ML-DFT (r2SCAN) predicts that orthorhombic MoZn2O5 (Pnnm, orthorhombic) has an E_f of -1.84 eV/atom.
ML-DFT (r2SCAN) predicts that YNbSc2Zn2 (Cmmm) has a plasma frequency of 2.97 eV.
ML-DFT (r2SCAN) predicts that rhombohedral Ta7B3 (R-3m, rhombohedral) has an E_f of -0.44 eV/atom.
ML-HSE06+SOC gives the AlP0.5625Sb0.4375–Al0.625Ga0.375As0.875Sb0.125 heterointerface on a (001) AlP substrate (remark: this method failed a lab check) a valence band offset (first layer relative to the second layer) of 0.10 eV.
ML-DFT (r2SCAN) gives a neutral Mg vacancy in Mg14SrCaO16 (P4/mmm) (Mg-rich) a defect formation enthalpy ΔHf of 7.07 eV.
ML-DFT (r2SCAN) predicts that Tc solute in Cu at 900 K has a Gibbs free energy of grain boundary segregation of -0.29 eV.
ML-DFT (r2SCAN) gives Ni and Rh on each other's sites in Ni3Rh (Pmmn) (charge: 0) an energy required to interchange two atoms on nearby lattice sites of -0.04 eV.
ML-DD-RSH-CAM gives Dy on Ru's site in C10H14Br2Ru (P-1) (remark: further charges may be stable; 4f levels left out) a (0/-) defect level above the top of the valence band of 3.57 eV.
ML-HSE06+SOC gives the Mg0.125Cd0.1875Zn0.6875O–Cd0.125Zn0.875O heterointerface on a (0001) GaN substrate (remark: this method failed a lab check) a conduction band offset (second layer relative to the first layer) of -0.04 eV.
ML-DFT (r2SCAN) gives monoclinic V9Ir2 (P21/c, monoclinic) an estimated energy band gap of 0.00 eV.
ML-DFT (r2SCAN) predicts that monoclinic Ni2Zn2TlRbK2F12 (P21/m, monoclinic) has an E_f of -2.60 eV/atom.
ML-DFT (r2SCAN) predicts that orthorhombic Pd4NiCoZr12 (Amm2, orthorhombic) has a shear modulus of 30.6 GPa.
ML-r²SCAN with HSE06 band edges gives a film of MoNi3 on Si(001), with interfacial S (remark: this method failed a lab check) an Ec − EF at the interface of 0.47 eV.
ML-DFT (r2SCAN) predicts that trigonal Rh3Pt9Ag4Ga9Mg3 (P3m1, trigonal) has a shear modulus of 44.5 GPa.
ML-r²SCAN+rVV10 gives Mo(110) on B-terminated MoB2(0001) (remark: this method failed a lab check) an ideal work of separation of 5.35 J/m^2.
ML-r²SCAN with HSE06 band edges gives P incorporated on the Ge sublattice (P_Ge) in orthorhombic MgGeN2 (Pna21, orthorhombic) (at the chemical potential limit most favorable to the defect) (remark: further charges may be stable) a formation energy for EF in the middle of the band gap of 0.04 eV.
ML-r²SCAN+rVV10 gives ZrTeS (Pmn21) a valence-band hole effective mass of 0.37 m₀.
ML-DFT (r2SCAN) gives orthorhombic TcYLi2N4 (Pmn21, orthorhombic) a clamped-ion permittivity ε∞ computed with the r2SCAN functional of 5.84.
ML-r²SCAN+rVV10 gives glassy SiAlON (25.5 at.% Si, 15 at.% Al, 31.5 at.% O and 28 at.% N) (remark: a learned potential made the glass) a volumetric mass density of 2.90 g cm⁻³.
ML-DFT (r2SCAN) predicts that Y solute in Ti at 400 K has a Gibbs free energy of grain boundary segregation of -0.29 eV.
ML-r²SCAN+rVV10 predicts that tetragonal TiAgS2 (P4bm, tetragonal) has an E_f of -1.02 eV/atom.
ML-r²SCAN+rVV10 with HSE06 band edges gives 1L h-BN on a Ti(0001) electrode (remark: this method failed a lab check) an Ec − EF at the interface of 1.91 eV.
ML-hybrid DFT (HSE06) predicts that orthorhombic RbMn4P3O12 (Pnnm, orthorhombic) has a high-frequency dielectric constant of 2.73.
ML-r²SCAN+rVV10 gives amorphous Si96Co4 oxynitride with 45% N (remark: a learned potential made the glass) a per-atom formation energy of -1.97 eV/atom.
ML-r²SCAN+rVV10 gives cubic ZrRb2Cl6 (Fm-3m, cubic) (evaluated at temperature T = 300 K) a monoisotopic lattice thermal conductivity of 0.57 W/mK.
ML-r²SCAN+D3 predicts that glassy Te-Ge-Sb-Se-Si (22 at.% Ge, 10 at.% Sb, 9 at.% Se and 3 at.% Si, balance Te) (remark: a learned potential made the glass) has a ΔE_form of 0.01 eV/atom.
ML-DFT (r2SCAN) gives glassy TaWON (19.7 at.% Ta, 8.4 at.% W, 66.9 at.% O and 5 at.% N) (remark: a learned potential made the glass) a DC dielectric constant of 17.2.
ML-DFT (r2SCAN) gives monoclinic Ni5Cu6MnCa2As4 (Pc, monoclinic) an E_f of -0.37 eV/atom.
ML-r²SCAN+rVV10 gives R-3m KYS2(0001) on P63mc BeO(10-10) (remark: this method failed a lab check) an ideal work of separation of 0.19 J/m^2.
ML-HSE06+SOC predicts that GaAs0.125P0.875/Al0.375Ga0.625P on GaP(110) (remark: this method failed a lab check) has a conduction band offset (second layer relative to the first layer) of -0.20 eV.
ML-r²SCAN+rVV10 gives the (113) tetragonal Al2Ni9As surface (P4/mmm, tetragonal) a surface energy γ of 2.35 J/m^2.
ML-DFT (r2SCAN) predicts that a-Ta-W-B (25 at.% W and 22 at.% B, balance Ta) (remark: a learned potential made the glass) has a volumetric mass density of 15.82 g cm⁻³.